These calculated values have been blurred a little, so none is exact

approximate HSE06 gives Si substituting for In adjacent to Ge substituting for In in bixbyite In2O3 a binding energy of the +2 complex of -0.01 eV.

approximate HSE06 predicts that the F_O-Ge_Ga pair in monoclinic Ga2O3 has a position of the +2/0 level above the VBM of 3.22 eV.

approximate HSE06 gives N occupying one O site and an empty O lattice site side by side in HfO2 [Pca21] (remark: the host may rearrange around N_O–v_O(+7); N_O–v_O(+7) may not be converged; the host may rearrange around N_O(+5); N_O(+5) may not be converged; a level of N_O–v_O may be missing) a binding energy (attraction positive) for N_O(+5) + v_O(+2) → N_O–v_O(+7) of -0.98 eV.

approximate HSE06 gives molybdenum migration by the interstitial mechanism in SnO2 [P42/mnm] (rutile, charge +3, unpaired electrons: 3) (remark: At the lowest form or the saddle a carrier is only weakly bound, and spreads over much of the supercell; If the spin changes on the way, to 1 unpaired electrons, the barrier in r2SCAN could be as low as 1.38 eV; If the spin changes on the way, to 1 unpaired electrons, the barrier in HSE06 could be as low as 1.51 eV) a migration barrier (along [1 0 0]) of 1.73 eV.

approximate HSE06 gives substitutional O on the N site next to P occupying one N site in wurtzite GaN [P63mc] a charge-neutral pair binding energy of 0.43 eV.

approximate r2SCAN gives F on the O site paired with a O vacancy, q = +3 in Al2O3 [C2/m] (θ-phase) (remark: The guest and the vacancy have formal charges of one sign, so they may repel, and be kept together only by the definition) an activation energy for migration (along [0 1 0]) of 1.75 eV.

approximate HSE06 gives interstitial H next to interstitial H in ZrSiO4 [I41/amd] a fixed-charge binding energy for H_i(-1) + H_i(-1) → H_i–H_i(-2) of -0.27 eV.

approximate HSE06 predicts that the nearest-neighbour pair of one Hf atom in place of a host Si atom and Al occupying one Si site in α-quartz SiO2 [P3221] (remark: the host may rearrange around Al_Si–Hf_Si(+1)) has a +1/0 level below the conduction band minimum of 7.47 eV.

approximate HSE06 predicts that the 1NN complex of the Na-on-Sn substitution with one H atom in an interstitial position in α-SnO has a fixed-charge binding energy for Na_Sn(-1) + H_i(+1) → Na_Sn–H_i(0) of 0.63 eV.

approximate HSE06 gives the Sr vacancy with one H atom in an interstitial position as its nearest neighbour in tetragonal SrTiO3 (remark: sensitive to the host's soft mode; the perfect host can distort, which the reference lacks; the host may rearrange around v_Sr–H_i(+1)) a thermodynamic charge transition level (+1/-1) from the valence band of 0.05 eV.

approximate HSE06 gives a Si atom occupying a Ga site beside S at an As site in zinc-blende GaAs [F-43m] an association energy for S_As(+1) + Si_Ga(+1) + 2 e⁻ → S_As–Si_Ga(0) of -0.1 eV.

approximate HSE06 predicts that the Al_Ga-V_O complex in InGaZnO4 [P2/m] (an ordered alloy) has a thermodynamic +2/0 level above the valence band of 2.54 eV.

approximate HSE06 predicts that phosphorus at a sulfur site next to a hydrogen atom at an interstitial site in 2H-MoS2 [P63/mmc] has a neutral-state association energy of 3.38 eV.

approximate r2SCAN predicts that Ti on interstitial sites, q = +4 in SiC [F-43m] (3C) has a migration enthalpy (in all three dimensions) of 4.14 eV.

approximate r2SCAN predicts that Mo on the Co site paired with a Co vacancy in Co (hcp) has a diffusion barrier (in all three dimensions) of 0.96 eV.

approximate HSE06 predicts that a nearest-neighbor pair of Zn at an Al site and a Ti atom occupying an Al site in wurtzite AlN [P63mc] has an energy gain upon Ti_Al(+1) + Zn_Al(-1) → Ti_Al–Zn_Al(0) of 0.02 eV.

approximate HSE06 gives In on Zn's site next to Sn on Zn's site in zincite (ZnO) a ε(+3/+2) − E_V of 1.73 eV.

approximate HSE06 gives the nearest-neighbour pair of the Si monovacancy and a single Bi atom replacing Si in diamond cubic Si (remark: at or just beyond a band edge in HSE06) a thermodynamic -1/-2 level above the valence band of 1.28 eV.

approximate HSE06 gives a complex of O on the C sublattice and the N-on-C substitution at nearest-neighbour separation in diamond a stabilization energy of the pair in N_C(+1) + O_C(0) → N_C–O_C(+1) of 3.14 eV.

approximate HSE06 gives Mg on Zr's site next to Si on Zr's site in monoclinic ZrO2 (remark: some electrons of Mg_Zr–Si_Zr(-3) may be the host's own) an energy of the -2/-3 transition above the valence band top of 5.61 eV.

approximate HSE06 predicts that the O_N substitutional defect and one C atom in place of a host N atom on neighbouring sites in beta-Si3N4 has a binding energy (positive if they attract) (C_N(+1) + O_N(+1) → C_N–O_N(+2)) of -0.32 eV.

approximate HSE06 gives the Si_Ge-V_Ge complex in rutile GeO2 (remark: the host may rearrange around Si_Ge–v_Ge(0); Si_Ge–v_Ge can rearrange into a lower defect; v_Ge(0) can rearrange into a lower defect; the host may rearrange around v_Ge(0); v_Ge can rearrange into a lower defect) a binding energy (positive if they attract) (Si_Ge(0) + v_Ge(0) → Si_Ge–v_Ge(0)) of -0.15 eV.

approximate HSE06 predicts that one S atom in place of a host P atom directly beside the S-on-P substitution in zinc-blende InP [F-43m] has a binding energy with the Fermi level at the valence band's top of -0.4 eV.

approximate HSE06 predicts that a single F interstitial as a nearest neighbour of an interstitial F atom in diamond-cubic Ge [Fd-3m] has a E_C − ε(0/-2) of -0.2 eV.